ML estimates for possibly hypothetical materials (not first-principles results)

We ran ML-DFT-r2SCAN on YUNi$_{10}$ (space group R32, #155) and found that its cohesive energy with spin-orbit coupling is 4.8 eV/atom.
When the (010) face of TePtSeO$_{7}$ (space group P-1, #2) is calculated with ML-r²SCAN+rVV10, the tensile surface stress averaged over directions is 0.3 N/m.
We ran ML-DFT-r2SCAN on Ti14MnAl3TePt5 (space group Cmmm) and found that its interband ε2 (5 eV) is 9.
When Al$_{3}$Te (space group Cmcm, #63) is calculated with ML-r²SCAN+rVV10, the reflectance (550 nm) is 67 %.
When Tl$_{6}$AgSnAuCl$_{14}$ (space group P2$_{1}$, #4) is calculated with ML-r²SCAN+rVV10, the distance to the next conduction band is 1.4 eV.
When a Mg-site vacancy in MgSnP$_{2}$ (space group P6$_{3}$/mmc, #194) is calculated with ML-DFT-HSE06 (remark: further charges may be stable), the transition level below conduction band (0/-1) is 1.0 eV.
When H6TeO6 (space group R-3) is calculated with ML-r²SCAN + SOC, the conduction spin splitting is 0 meV.
We ran ML-r²SCAN + SOC on Fr$_{2}$LiAg$_{3}$F$_{12}$ (space group R-3, #148) and found that its valence spin splitting is 0.0 meV.
We ran ML-r²SCAN shifted to the HSE06 gap on BaInTaO$_{5}$ (space group C2/c, #15) and found that its onset of direct absorption at 10 per μm is 5.3 eV.
When LaCuRh$_{2}$B (space group I-42m, #121) is calculated with ML-DFT-r2SCAN, the interband ε2 (1.25 eV) is 20.
We ran ML-DFT-r2SCAN on Hf5Cu4Pd (space group P4/mmm) and found that its lowest plasmon is 14 eV.
When Cs2LaGdS4 (space group P-3m1) is calculated with ML-r²SCAN+rVV10, the hole mass (in the ab plane) is 1.3 m_e.
When Co$_{11}$Si$_{5}$ (space group Pm-3m, #221) is calculated with ML-DFT-r2SCAN, the spin polarisation at Fermi level is -5 %.
We ran ML-r²SCAN shifted to the HSE06 gap on Mg3N2 (space group I4/mmm) and found that its efficiency of an ideal solar cell 0.5 μm thick by direct absorption is 10 %.
When SrSi$_{2}$Zn (space group R3m, #160) is calculated with ML-DFT-r2SCAN, the volume is 22 Å³ per atom.
We ran ML-DFT-r2SCAN on NaZnRhH6 (space group C2221) and found that its estimated least direct gap is 2.8 eV.